Machine-learning estimates, not calculations

At the ML-r2SCAN level, diffusing Ti interstitials in charge state +4 in SiC (space group P63mc) (4H) shows a migration enthalpy of 2.43 eV.